Estimated by a model fitted to DFT

| compound | symmetry | system | method | migration barrier [eV] |
|---|---|---|---|---|
| ordered zinc-blende Si<sub>0.5</sub>Ge<sub>0.5</sub> | No. 216 | O<sub>i</sub> diffusion, charge state -2 | ML-estimated DFT-r2SCAN | 1.85 |
| Si | Fd-3m | Ga migration by the vacancy mechanism, diamond-cubic, on Si's site, paired with a vacancy of Si, charge +1 | ML-DFT-HSE06 | 1.51 |
| rutile GeO<sub>2</sub> | No. 136 | Pd<sub>i</sub> diffusion, charge state 0 | ML-estimated DFT-HSE06 | 0.35 |
| monoclinic ZrO<sub>2</sub> | No. 14 | vacancy-mediated Re diffusion on the Zr sublattice, charge state -1 | ML-estimated DFT-r2SCAN | 3.39 |
| HfO2 | P21/c | N migration by the interstitial mechanism, monoclinic, charge -3 | ML-DFT-HSE06 | 2.28 |
| GaAs | F-43m | S migration by the interstitial mechanism, zinc-blende, charge +2 | surrogate DFT-HSE06 | 1.28 |
| zinc-blende AlAs | No. 216 | vacancy-mediated Ta diffusion on the Al sublattice, charge state -1 | ML-estimated DFT-r2SCAN | 2.03 |
| GaP | F-43m | F migration by the interstitial mechanism, zinc-blende, charge +1 | estimated DFT-r2SCAN | 1.45 |
| zircon-type ZrSiO<sub>4</sub> | No. 141 | Ca<sub>i</sub> diffusion, charge state +2 | surrogate DFT-HSE06 | 0.3 |
| zinc-blende ZnSe | No. 216 | vacancy-mediated Si diffusion on the Zn sublattice, charge state 0 | surrogate DFT-r2SCAN | 2.1 |
| β-Si<sub>3</sub>N<sub>4</sub> | No. 176 | Mn<sub>i</sub> diffusion, charge state +3 | ML-DFT-r2SCAN | 0.29 |
| 3C-SiC | No. 216 | O<sub>i</sub> diffusion, charge state +2 | ML-DFT-HSE06 | 3.6 |
| rutile TiO<sub>2</sub> | No. 136 | Ni<sub>i</sub> diffusion, charge state 0 | ML-DFT-HSE06 | 0.57 |
| diamond-cubic C | No. 227 | Si<sub>i</sub> diffusion, charge state +4 | ML-predicted DFT-r2SCAN | 3.16 |
| wurtzite AlN | No. 186 | Bi<sub>i</sub> diffusion, charge state +2 | estimated DFT-r2SCAN | 1.43 |
| fcc Pt | No. 225 | vacancy-mediated Ag diffusion on the Pt sublattice | ML-DFT-r2SCAN | 1.48 |